Machine-learning estimates, not calculations

## IGZO (InGaZnO4) (space group P2/m, no. 10), Hf replacing Ga paired with Sr replacing Zn (HfGa–SrZn), atomically ordered alloy
ML-predicted hybrid DFT (HSE06) results
E_bind for Hf(Ga)^{1+} + Sr(Zn)^{0} -> (Hf(Ga)–Sr(Zn))^{1+} (isolated defects minus complex): 0.14 eV

## ZnS (space group F-43m), Br migration by the interstitial mechanism, zinc-blende, charge -1
ML-hybrid DFT (HSE06) results
migration barrier: 0.63 eV

## Si (space group Fd-3m), Sn migration by the vacancy mechanism, diamond-cubic, on Si's site, paired with a vacancy of Si, charge -2
ML-DFT (r2SCAN) results
migration barrier: 1.53 eV

## LiTaO3 (space group R3c), Ni migration by the interstitial mechanism, rhombohedral, charge +3
surrogate DFT (r2SCAN) results
migration barrier: 1.96 eV

## 3C-SiC (space group F-43m), Ga on Si's site next to N on C's site
ML-hybrid DFT (HSE06) results
E_bind for Ga(Si)^{1-} + N(C)^{1+} -> (Ga(Si)–N(C))^{0} (isolated defects minus complex): 0.94 eV

## bixbyite In2O3 (space group Ia-3), N on O's site next to interstitial Fe
estimated hybrid DFT (HSE06) results
E_bind for N(O)^{4+} + Fe(i)^{2+} -> (N(O)–Fe(i))^{6+} (isolated defects minus complex): -2.14 eV

## titanium dioxide (TiO2) (space group P42/mnm, no. 136), diffusion of Ti-site Fe via Ti vacancies, rutile, q = 0
estimated DFT (r2SCAN) results
migration barrier: 1.87 eV

## Ge (space group Fd-3m), Nb migration by the vacancy mechanism, diamond-cubic, on Ge's site, paired with a vacancy of Ge, charge -2
ML-DFT (r2SCAN) results
migration barrier: 1.22 eV